Estimated by a model fitted to DFT

| formula | functional | remark | result |
|---|---|---|---|
| orthorhombic SiS2(100) on a monoclinic ZnSiO3(100) substrate | estimated r2SCAN+rVV10 | - | work of interfacial separation 0.34 J/m2 |
| hexagonal NbN(10-11) on a D022 NbGa3(001) substrate | estimated r2SCAN+rVV10 | - | work of interfacial separation 3.5 J/m2 |
| V(110) bonded to quartz-type SiO2(0001) | estimated r2SCAN+rVV10 | this method failed a lab check: a work of adhesion's change between two substrates | work of separation (WoS) 0.31 J/m2 |
| tetragonal Sn(101) on a cubic ZnGa2O4(111) substrate | estimated r2SCAN+rVV10 | this method failed a lab check: work of separation | work of interfacial separation 1.98 J/m2 |
| fcc Pd(100) on an orthorhombic Nb5B6(010) substrate | estimated r2SCAN+rVV10 | - | work of interfacial separation 4.97 J/m2 |
| tetragonal TiAlN2(110) [rock salt (100)] on a cubic InSb(100) substrate | estimated r2SCAN+rVV10 | this method failed a lab check: work of separation | work of interfacial separation 0.81 J/m2 |
| P63/mmc Ti(10-11) on Pm-3m TaIr3(110) | estimated r2SCAN+rVV10 | - | work of interfacial separation 6.28 J/m2 |
| marcasite-type CuSe2(001) on a rhombohedral YOF(0001) substrate | estimated r2SCAN+rVV10 | this method failed a lab check: work of separation | work of interfacial separation 0.27 J/m2 |
| orthorhombic Co2Si(101) on a tetragonal W2B(101) substrate | estimated r2SCAN+rVV10 | - | work of interfacial separation 5.65 J/m2 |
| cubic FeNi3(100) on a cubic CsH(110) substrate | estimated r2SCAN+rVV10 | this method failed a lab check: work of separation | work of interfacial separation 1.13 J/m2 |
| C2/m Ni3Sn4(20-1) on P-3m1 La2O3(0001) | estimated r2SCAN+rVV10 | this method failed a lab check: work of separation | work of interfacial separation 0.9 J/m2 |
| monoclinic V2O5(001) on a rhombohedral Sb2Te2Se(0001) substrate | estimated r2SCAN+rVV10 | - | work of interfacial separation 0.31 J/m2 |
| P6/mmm ZrB2(0001) on P63/mmc GaSe(0001) | estimated r2SCAN+rVV10 | this method failed a lab check: work of separation | work of interfacial separation 1.69 J/m2 |
| Au(111) bonded to LaPO4(001) | estimated r2SCAN+rVV10 | this method failed a lab check: a work of adhesion's change between two substrates | work of separation (WoS) 0.57 J/m2 |
| P6/mmm YSi2(11-20) on R-3m Bi(0001) | estimated r2SCAN+rVV10 | - | work of interfacial separation 0.65 J/m2 |
| Pm-3m HoTl(111) on Fm-3m TiC(100) | estimated r2SCAN+rVV10 | - | work of interfacial separation 2 J/m2 |
| orthorhombic Pd2B(101) on a cubic Ir(110) substrate | estimated r2SCAN+rVV10 | - | work of interfacial separation 4.6 J/m2 |
| B2 HoMg(110) on an AlB2-type YSi2(10-10) substrate | estimated r2SCAN+rVV10 | - | work of interfacial separation 2.29 J/m2 |
| orthorhombic CaAg(010) on a γ-Li3PO4(100) substrate | estimated r2SCAN+rVV10 | this method failed a lab check: work of separation | work of interfacial separation 0.91 J/m2 |
| orthorhombic BaZnF4(010) on a monoclinic AlWO4(20-1) substrate | estimated r2SCAN+rVV10 | - | work of interfacial separation 0.5 J/m2 |
| rock-salt HoS(100) on a scheelite-type CaZnF4(101) substrate | estimated r2SCAN+rVV10 | this method failed a lab check: work of separation | work of interfacial separation 1.44 J/m2 |
| Im-3m Nb(110) on Cmcm FeAl6(111) | estimated r2SCAN+rVV10 | - | work of interfacial separation 3.61 J/m2 |
| Ag(111) on HfSi(210) (FeB structure) | estimated r2SCAN+rVV10 | this method has passed no lab check, and failed one on pairs that react | work of separation (WoS) 2.2 J/m2 |
| hexagonal LaBr3(10-10) on an orthorhombic BaCl2(001) substrate | estimated r2SCAN+rVV10 | - | work of interfacial separation 0.36 J/m2 |
| C2/c Pd5B2(100) on Pm-3m TbMg(110) | estimated r2SCAN+rVV10 | - | work of interfacial separation 3.27 J/m2 |
| Be(0001) bonded to Li2O(110) | estimated r2SCAN+rVV10 | this method failed a lab check: a work of adhesion's change between two substrates | work of separation (WoS) 1.62 J/m2 |
| fcc Pd(110) on a rhombohedral CuRhO2(01-12) substrate | estimated r2SCAN+rVV10 | this method failed a lab check: work of separation | work of interfacial separation 2.16 J/m2 |
| hexagonal Zr(10-10) on a tetragonal Ca3BN3(110) substrate | estimated r2SCAN+rVV10 | this method failed a lab check: work of separation | work of interfacial separation 2.13 J/m2 |
| Fm-3m ThN(100) on I4/mmm VNi3(001) | estimated r2SCAN+rVV10 | - | work of interfacial separation 3.53 J/m2 |
| rhombohedral PtTe(0001) on a trigonal Zr5Te6(10-10) substrate | estimated r2SCAN+rVV10 | - | work of interfacial separation 0.52 J/m2 |
| fcc Al(100) on a β-BeO2H2(001) substrate | estimated r2SCAN+rVV10 | this method failed a lab check: work of separation | work of interfacial separation 0.38 J/m2 |
| orthorhombic ScGe(001) on a hexagonal Ti(0001) substrate | estimated r2SCAN+rVV10 | - | work of interfacial separation 3.17 J/m2 |